| crystal | symmetry | method | absorption of a small sphere in water (400 to 700 nm) [μm²/μm³] |
|---|---|---|---|
| Au3SnBi | P21/m | ML-r2SCAN+rVV10 | 14.1 |
| Sc<sub>4</sub>CoIr<sub>4</sub> | I4/mmm | ML-r²SCAN | 14.4 |
| Zr<sub>2</sub>OsAl<sub>3</sub> | P6<sub>3</sub>/mmc | ML-r²SCAN | 13.6 |
| YAu2Zn2 | I4/mmm | ML-r²SCAN | 26.2 |
| La<sub>3</sub>Pt<sub>4</sub>P<sub>2</sub> | C2/m | ML-r²SCAN | 16.1 |
| Sc<sub>2</sub>NiIr<sub>3</sub>Sb<sub>4</sub> | P-4m2 | ML-r²SCAN | 14.8 |
| La<sub>2</sub>Cr<sub>2</sub>Rh<sub>6</sub>Sb | Amm2 | ML-r²SCAN | 13.7 |
| Zr<sub>2</sub>Ag<sub>3</sub>As<sub>2</sub> | Cmmm | ML-r²SCAN | 14.7 |
| Zn<sub>2</sub>In<sub>2</sub>F<sub>7</sub> | C2/m | ML-r²SCAN | 3.41 |
| Ca<sub>2</sub>BaRh<sub>5</sub>Sb<sub>2</sub> | I4mm | ML-r²SCAN | 22.1 |
| La<sub>3</sub>Y<sub>3</sub>MgSe<sub>8</sub> | R-3m | ML-r²SCAN | 8.60 |
| AcPd<sub>2</sub>Ge<sub>2</sub> | I4/mmm | ML-r²SCAN | 24.0 |
| Ca<sub>5</sub>P<sub>3</sub> | Cmcm | ML-r2SCAN+rVV10 | 5.85 |
| ScAg2In4 | P4/mmm | ML-r²SCAN | 12.6 |
| BaNiMgSn<sub>2</sub> | I-4m2 | ML-r²SCAN | 17.2 |
| YCuAs<sub>2</sub> | Cm | ML-r²SCAN | 12.6 |
| Ta<sub>3</sub>InFe<sub>2</sub>Co<sub>6</sub>Ru<sub>8</sub> | P-1 | ML-r²SCAN | 8.82 |
| Ca<sub>4</sub>SbAs<sub>2</sub> | I-42d | ML-r2SCAN+rVV10 | 4.37 |
| Ca2RhBi8 | P4/mmm | ML-r²SCAN | 14.0 |
| TiZrNi2Al2 | I-42d | ML-r²SCAN | 12.3 |
| NpNi<sub>3</sub> | P2/m | ML-r²SCAN | 11.2 |
| Sc2AgZn | Fm-3m | ML-r²SCAN | 21.4 |
| SrIrRhGaSn | P4/nmm | ML-r²SCAN | 20.9 |
| Ba3IrHf8 | R3m | ML-r²SCAN | 17.3 |